{"formula": "amorphous SiO2/HfO2 with an oxide layer of 75% Zr and 25% Mg", "xc": "ML-DFT (r2SCAN)", "remark": "a learned potential made the glass; this method failed a lab check; the HfO2 is largely crystalline", "ΔVth [V]": -0.14}
{"formula": "amorphous SiO2/HfO2 stack with an oxide layer whose cations are 75% calcium and 25% dysprosium", "xc": "ML-DFT (r2SCAN)", "remark": "a learned potential made the glass; this method failed a lab check; the HfO2 is largely crystalline", "ΔVth [V]": -0.77}
{"formula": "amorphous SiO2/HfO2 stack with an oxide layer whose cations are 75% radium and 25% scandium", "xc": "ML-DFT (r2SCAN)", "remark": "a learned potential made the glass; this method failed a lab check; the HfO2 is largely crystalline", "ΔVth [V]": -0.92}
{"formula": "amorphous SiO2/HfO2 with a mixed-oxide dipole layer (50% Gd, 50% Th, 10.9×10¹⁴ cations/cm²)", "xc": "ML-DFT (r2SCAN)", "remark": "a learned potential made the glass; this method failed a lab check; the HfO2 is largely crystalline", "ΔVth [V]": -0.40}
{"formula": "amorphous SiO2/HfO2 stack with an oxide layer whose cations are 75% holmium and 25% lithium", "xc": "ML-DFT (r2SCAN)", "remark": "a learned potential made the glass; this method failed a lab check; the HfO2 is largely crystalline", "ΔVth [V]": -0.54}
{"formula": "amorphous SiO2/HfO2 stack with an oxide layer whose cations are 50% magnesium and 50% tungsten", "xc": "ML-DFT (r2SCAN)", "remark": "a learned potential made the glass; this method failed a lab check; the HfO2 is largely crystalline", "ΔVth [V]": -0.20}
{"formula": "amorphous SiO2/HfO2 stack with an oxide layer whose cations are 50% carbon and 50% lanthanum", "xc": "ML-DFT (r2SCAN)", "remark": "a learned potential made the glass; this method failed a lab check; the HfO2 is largely crystalline", "ΔVth [V]": -0.61}
{"formula": "amorphous SiO2/HfO2 stack with an oxide layer whose cations are 75% germanium and 25% strontium", "xc": "ML-DFT (r2SCAN)", "remark": "a learned potential made the glass; this method failed a lab check; the HfO2 is largely crystalline", "ΔVth [V]": -0.41}
{"formula": "amorphous SiO2/HfO2 gate stack with 10.9×10¹⁴ cations/cm² in its TmO_x dipole layer", "xc": "ML-DFT (r2SCAN)", "remark": "a learned potential made the glass; this method failed a lab check; the HfO2 is largely crystalline", "ΔVth [V]": -0.24}
{"formula": "amorphous SiO2/HfO2 stack with an oxide layer whose cations are 50% strontium and 50% lithium", "xc": "ML-DFT (r2SCAN)", "remark": "a learned potential made the glass; this method failed a lab check; the HfO2 is largely crystalline", "ΔVth [V]": -1.05}
{"formula": "amorphous SiO2/HfO2 stack with an oxide layer whose cations are 75% barium and 25% boron", "xc": "ML-DFT (r2SCAN)", "remark": "a learned potential made the glass; this method failed a lab check; the HfO2 is largely crystalline", "ΔVth [V]": -1.22}
{"formula": "amorphous SiO2/HfO2 with an oxide layer of 75% Zr and 25% Ce", "xc": "ML-DFT (r2SCAN)", "remark": "a learned potential made the glass; this method failed a lab check; the HfO2 is largely crystalline", "ΔVth [V]": -0.29}
{"formula": "amorphous SiO2/HfO2 stack with an oxide layer whose cations are 75% polonium and 25% titanium", "xc": "ML-DFT (r2SCAN)", "remark": "a learned potential made the glass; this method failed a lab check; the HfO2 is largely crystalline", "ΔVth [V]": -0.83}
{"formula": "amorphous SiO2/HfO2 with an oxide layer of Gd, at 10.9×10¹⁴ cations/cm²", "xc": "ML-DFT (r2SCAN)", "remark": "a learned potential made the glass; this method failed a lab check; the HfO2 is largely crystalline", "ΔVth [V]": -0.45}
{"formula": "a-SiO2/CsO_x/a-HfO2", "xc": "ML-DFT (r2SCAN)", "remark": "a learned potential made the glass; this method failed a lab check; the HfO2 is largely crystalline", "ΔVth [V]": -2.19}
{"formula": "amorphous SiO2/HfO2 stack with an oxide layer whose cations are 75% zirconium and 25% ytterbium", "xc": "ML-DFT (r2SCAN)", "remark": "a learned potential made the glass; this method failed a lab check; the HfO2 is largely crystalline", "ΔVth [V]": -0.10}
{"formula": "amorphous SiO2/HfO2 with an oxide layer of 75% Rb and 25% Ca", "xc": "ML-DFT (r2SCAN)", "remark": "a learned potential made the glass; this method failed a lab check; the HfO2 is largely crystalline", "ΔVth [V]": -1.92}
{"formula": "amorphous SiO2/HfO2 stack with an oxide layer whose cations are 50% barium and 50% cesium", "xc": "ML-DFT (r2SCAN)", "remark": "a learned potential made the glass; this method failed a lab check; the HfO2 is largely crystalline", "ΔVth [V]": -1.84}
{"formula": "amorphous SiO2/HfO2 stack with an oxide layer whose cations are 75% lutetium and 25% lanthanum", "xc": "ML-DFT (r2SCAN)", "remark": "a learned potential made the glass; this method failed a lab check; the HfO2 is largely crystalline", "ΔVth [V]": -0.35}
{"formula": "amorphous SiO2/HfO2 with a mixed-oxide dipole layer (50% Al, 50% V, 10.9×10¹⁴ cations/cm²)", "xc": "ML-DFT (r2SCAN)", "remark": "a learned potential made the glass; this method failed a lab check; the HfO2 is largely crystalline", "ΔVth [V]": 0.03}
{"formula": "amorphous SiO2/HfO2 stack with an oxide layer whose cations are 50% boron and 50% technetium", "xc": "ML-DFT (r2SCAN)", "remark": "a learned potential made the glass; this method failed a lab check; the HfO2 is largely crystalline", "ΔVth [V]": -0.25}
{"formula": "amorphous SiO2/HfO2 stack with an oxide layer whose cations are 75% phosphorus and 25% thorium", "xc": "ML-DFT (r2SCAN)", "remark": "a learned potential made the glass; this method failed a lab check; the HfO2 is largely crystalline", "ΔVth [V]": -0.51}
{"formula": "amorphous SiO2/HfO2 with an oxide layer of 50% Po and 50% Nb", "xc": "ML-DFT (r2SCAN)", "remark": "a learned potential made the glass; this method failed a lab check; the HfO2 is largely crystalline", "ΔVth [V]": -0.79}
{"formula": "amorphous SiO2/HfO2 stack with an oxide layer whose cations are 75% vanadium and 25% magnesium", "xc": "ML-DFT (r2SCAN)", "remark": "a learned potential made the glass; this method failed a lab check; the HfO2 is largely crystalline", "ΔVth [V]": -0.20}
{"formula": "amorphous SiO2/HfO2 stack with an oxide layer whose cations are 50% silver and 50% vanadium", "xc": "ML-DFT (r2SCAN)", "remark": "a learned potential made the glass; this method failed a lab check; the HfO2 is largely crystalline", "ΔVth [V]": -0.62}
{"formula": "amorphous SiO2/HfO2 stack with an oxide layer whose cations are 50% gallium and 50% lithium", "xc": "ML-DFT (r2SCAN)", "remark": "a learned potential made the glass; this method failed a lab check; the HfO2 is largely crystalline", "ΔVth [V]": -0.53}
{"formula": "amorphous SiO2/HfO2 with an oxide layer of 75% Sm and 25% La", "xc": "ML-DFT (r2SCAN)", "remark": "a learned potential made the glass; this method failed a lab check; the HfO2 is largely crystalline", "ΔVth [V]": -0.54}
{"formula": "amorphous SiO2/HfO2 gate stack with 3.6×10¹⁴ cations/cm² in its TlO_x dipole layer", "xc": "ML-DFT (r2SCAN)", "remark": "a learned potential made the glass; this method failed a lab check; the HfO2 is largely crystalline", "ΔVth [V]": -1.16}
{"formula": "amorphous SiO2/HfO2 stack with an oxide layer whose cations are 75% cerium and 25% titanium", "xc": "ML-DFT (r2SCAN)", "remark": "a learned potential made the glass; this method failed a lab check; the HfO2 is largely crystalline", "ΔVth [V]": -0.45}
{"formula": "amorphous SiO2/HfO2 stack with an oxide layer whose cations are 50% barium and 50% germanium", "xc": "ML-DFT (r2SCAN)", "remark": "a learned potential made the glass; this method failed a lab check; the HfO2 is largely crystalline", "ΔVth [V]": -0.80}
{"formula": "amorphous SiO2/HfO2 stack with an oxide layer whose cations are 75% lithium and 25% gadolinium", "xc": "ML-DFT (r2SCAN)", "remark": "a learned potential made the glass; this method failed a lab check; the HfO2 is largely crystalline", "ΔVth [V]": -0.77}
{"formula": "amorphous SiO2/HfO2 stack with an oxide layer whose cations are 75% beryllium and 25% neodymium", "xc": "ML-DFT (r2SCAN)", "remark": "a learned potential made the glass; this method failed a lab check; the HfO2 is largely crystalline", "ΔVth [V]": -0.14}